Properties predicted by machine learning for materials that may not exist:

We ran ML-r2SCAN+rVV10 with HSE06 band edges on orthorhombic HfSi(001)/ε-ZnO₂H₂(010) (remark: this method failed a lab check) and found that its n-type barrier height is 0.8 eV.